Machine-learning estimates, not calculations

Crystal	Symmetry	System	Theory	Remark	Result
beta-SiC	-	O(C)-I(Si) pair	estimated HSE06	shallow levels aren't counted	transition level above valence band (+1/0) 2.06 eV
HfO2	Pca2_1	chromium hopping between interstitial positions, polar orthorhombic, +1 charge state	ML-HSE06	-	migration barrier 2.69 eV
sapphire (Al2O3)	-	Si(Al)-S(O) pair	ML-HSE06	shallow levels aren't counted	transition level above valence band (+3/+1) 1.15 eV